Surrogate-model predictions

| formula | case | functional | remark | +1/0 ionization level above the VBM [eV] |
|---|---|---|---|---|
| wurtzite GaN | complex of an interstitial Co atom and substitutional Ag on the Ga site at nearest-neighbour separation | ML-predicted HSE06 | shallow levels aren't counted | 1.44 |